Crystal	Symmetry	Method	Interband contribution to ε2 at 2 eV
BaPdAl	Cm, no. 8	ML-r2SCAN	10.8